Surrogate-model predictions

| compound | space group | system | theory | result |
|---|---|---|---|---|
| zinc-blende AlAs | F-43m | nearest-neighbor pair of substitutional S on the As sublattice and Nb in place of one Al atom | ML-HSE06 | fixed-charge binding energy for Nb_Al(-1) + S_As(+1) → Nb_Al–S_As(0) 0.89 eV |
| HfO2 | Pca21 | Ni atom at an interstitial site beside a C interstitial | ML-estimated HSE06 | binding energy (attraction positive) for C_i(+4) + Ni_i(+2) → C_i–Ni_i(+6) -1.26 eV |
| rhombohedral LaAlO3 | - | substitutional sulfur on the oxygen sublattice next to silicon substituting for lanthanum | surrogate HSE06 | binding energy (positive if they attract) (S_O(+4) + Si_La(+1) → S_O–Si_La(+5)) 1.78 eV |
| bulk 2H-WS2 | - | Mg at a W site beside Ba substituting for W | estimated HSE06 | binding energy of the pair in charge state -2 1.34 eV |
| 4H-SiC | - | F_i-N_i complex | ML-estimated HSE06 | binding energy of the -2 complex 0.45 eV |
| periclase (MgO) | - | Te atom occupying an O site next to an extra, interstitial O atom | ML-HSE06 | fixed-charge binding energy (q = +3) 1.51 eV |
| monoclinic ZrO2 | P21/c | W on Zr's site next to interstitial C | ML-predicted HSE06 | E_B (neutral) 1.7 eV |
| germanium | - | nearest-neighbour pair of P substituting for Ge and an interstitial Cl atom | ML-predicted HSE06 | fixed-charge binding energy (q = +2) -0.05 eV |
| diamond cubic Si | Fd-3m | Si monovacancy adjacent to the Pd_Si substitutional defect | ML-predicted HSE06 | neutral complex dissociation energy 2.36 eV |
| α-quartz SiO2 | P3221 | Na on Si's site next to Sn on Si's site | estimated HSE06 | binding energy (positive if they attract) (Na_Si(-2) + Sn_Si(0) → Na_Si–Sn_Si(-2)) 0.45 eV |
| bixbyite In2O3 | Ia-3 | Mn-on-In substitution and one Cl atom in place of a host O atom side by side | ML-estimated HSE06 | binding energy (positive if they attract) (Cl_O(+1) + Mn_In(0) → Cl_O–Mn_In(+1)) 0.23 eV |
| InGaZnO4 | P2/m | single Sn atom replacing Zn paired with the Na interstitial at nearest-neighbour distance, an ordered alloy | ML-predicted HSE06 | binding energy of the pair in charge state +3 -0.73 eV |
| wurtzite GaN | P63mc | C at an interstitial site in the first coordination shell of Sn substituting for Ga | surrogate HSE06 | complex binding energy for total charge +3 -1.15 eV |
| orthorhombic Si2N2O | - | vacancy of Si next to interstitial K | surrogate HSE06 | complex binding energy, v_Si(-1) + K_i(+1) → v_Si–K_i(0) 3.11 eV |
| quartz-type GeO2 | - | nearest-neighbor pair of a lanthanum atom occupying a germanium site and a chlorine atom occupying an oxygen site | ML-HSE06 | binding energy (positive if they attract) (Fermi level at the host's own trapped hole's level) 0.28 eV |
| beta-Si3N4 | P63/m | Mg at a Si site next to a Fe atom at an interstitial site | ML-predicted HSE06 | binding energy (Fermi level at mid-gap) 1.85 eV |